Estimates, from a fitted model

For each compound: ML-estimated Young's modulus [GPa]; ML-estimated highest zone-centre phonon frequency [cm^-1]
CuTiSb (F-43m, No. 216) = 130 258
Ta0.3V0.7C = 484 726
MoW7 = 394 247
Tb3Ga13 = 96 248
MnPO3 = 103 1107
Sm6Cd3Si6Ni2Ge = 136 348
AgAlCs3CN3 = 28.6 1648
Co6C = 203 596
Bi2Be3 = 71 510
PRb = 23.3 430
Ni0.04Cu0.96 = 136 266
HgAl6P3 = 97 426
GaPdYb = 76 209
SnHf2Se2 (P42/mnm, No. 136) = 129 224
Ti0.4V0.6C = 482 715
Ta0.86V0.14C = 515 721
Ge2Sb2Se = 47.4 247
Zr0.95Ru0.05 = 75 202
Ga7Ni16Mn6 = 125 259
Zr0.85Hf0.15O0.935 = 271 556
CrHf2SrN3 = 236 645
SnGe3O4 = 70 631
H26C28N4O4 = 13.4 3193
Ti0.65Hf0.0044Ta0.1056V0.24C (Fm-3m, No. 225) = 469 725